A fitted model's guesses for materials that may not exist (not calculations)

ML-DFT (r2SCAN) run on LaSm2ScSe3O3 in Pm finished: electron effective mass mn* (density of states) = 1.4 mₑ
ML-DFT (r2SCAN) run on NaSc(AlH4)4 in Ccc2 finished: electron effective mass mn* (density of states) = 4 mₑ